Surrogate-model predictions (not calculations):

Q: What does ML-r2SCAN give for orthorhombic Rb4CaH11IrPt (Pna21, No. 33)?
A: The predicted least direct gap is 3.1 eV.